## HInO₂ [Pc]
ML-r2SCAN+rVV10 results
predicted energy band gap: 2.6 eV

## trigonal SiO₂ (011̄1) with a CuCl (100) overlayer, fit 2
ML-r2SCAN+rVV10 with HSE06 band edges results
VBM of CuCl relative to SiO₂: 3.7 eV